ML estimates for real and hypothetical materials

ML-DFT (r2SCAN) run on HfC on Si(001), with segregated Pt finished: interfacial energy per unit area (γ_int) = 0.86 J/m²
ML-DFT (r2SCAN) run on monoclinic rubidium gadolinium scandium oxide (Rb3GdSc2O6) (space group #12) finished: shear modulus = 57 GPa
ML-DFT (r2SCAN) run on triclinic zirconium copper gallium germanide (ZrCuGaGe) (space group #1) finished: heat of formation = -0.45 eV per atom
ML-r2SCAN with hybrid band edges run on InGaAs2/a-Dy0.8Si0.2O1.6 interface (remark: a learned potential made the glass; this method failed a lab check; 4f levels left out) finished: conduction band offset (Dy0.8Si0.2O1.6 minus InGaAs2) = 2.96 eV